ML-DFT (r2SCAN) predicts that Ga3Ni5As2Pt2 in Cmc21 has a volume-specific absorption cross-section σ_abs/V of a small sphere in H₂O (700–1350 nm) of 4.79 μm²/μm³.
ML-DFT (r2SCAN) gives IrLa2Si3 in #194 a reflectance at a wavelength of 550 nm of 48.2 %.
ML-DFT (r2SCAN) predicts that GaRh2Ti in #123 has a Fermi velocity v_F (rms) of 4.40 ×10⁵ m/s.
ML-r2SCAN+rVV10 predicts that Al(001) bonded to MgTiO3(10−14) (remark: this method failed a lab check) has a Young's contact angle of 99 °.